Surrogate-model predictions for possibly hypothetical materials:

We ran ML-r2SCAN+U on the neutral point defect Va_O in CdV3O8 (Iba2, orthorhombic) (in the oxygen-rich limit) and found that its defect formation enthalpy ΔHf is 2.78 eV.
We ran ML-r²SCAN on Ru3Zr on amorphous HfO2 (remark: a learned potential made the glass) and found that its unrelaxed work of separation is 2.96 J m⁻².